# A fitted model's guesses for real and hypothetical materials

With ML-r2SCAN, we obtain for Fe3Mo on amorphous HfO2 (remark: a learned potential made the glass; this method failed a lab check) an effective work function of 4.09 eV.

With ML-r2SCAN+rVV10, we obtain for C₁₆H₁₂CdN₆S₄ (P2₁/c) a predicted band gap of 2.47 eV.